Within ML-DFT (r2SCAN), Na3Np2Sc3Se3S6 (P-1) is found to have a shear elastic modulus of 31.1 GPa. Within ML-HSE06 with spin–orbit coupling, the junction between Ga0.75Al0.25P and Al0.375Ga0.625As0.75Sb0.25 (substrate: GaP(001)) (remark: this method failed a lab check) is found to have a valence band offset ΔEv (positive if lower in the second layer) of -1.11 eV. a Hf27CoCu17(01-1) slab (P1) was studied in ML-DFT (r2SCAN), where its surface energy γ equals 2.03 J/m^2. Within ML-DFT (r2SCAN), a Zr3Ru(001) slab (P4/mmm) is found to have an energy of adsorption of NH3 (r²SCAN meta-GGA) of -1.13 eV.